* ScRh2 (space group Cmmm): ML-DFT-r2SCAN shear modulus 75 GPa
* orthorhombic LaNbRh<sub>2</sub>Sb<sub>2</sub> (space group Pmn2<sub>1</sub>): ML-DFT-r2SCAN bulk modulus 122 GPa
* tetragonal BaCaF<sub>4</sub> (space group P4/mmm), missing Ba atom, under the most favorable growth conditions for the defect: ML-r2SCAN with HSE06 band edges (remark: further charges may be stable) formation energy with Fermi level in mid gap -1.43 eV
* rhombohedral Al<sub>8</sub>In<sub>4</sub>Se<sub>24</sub>Sn<sub>3</sub>Te (11-20) (space group R3m): ML-r2SCAN+rVV10 surface energy 0.46 J/m²
* benjaminite Ag<sub>3</sub>Bi<sub>7</sub>S<sub>12</sub> (100), from the bulk band edges: ML-DFT-r2SCAN ionization potential 4.82 eV
* triclinic Na<sub>2</sub>O<sub>7</sub>S<sub>2</sub> (space group P-1), interchange of one S atom and one Na atom, charge: 0: ML-DFT-r2SCAN energy to exchange two nearby atoms 4.65 eV
* Rb3Ti3P7Se25 (space group P63): ML-r2SCAN+rVV10 energy of formation -0.61 eV per atom
* crystalline Nb3ZrC4 on amorphous Al2O3: ML-DFT-r2SCAN (remark: a learned potential made the glass) unrelaxed work of separation 1.26 J/m²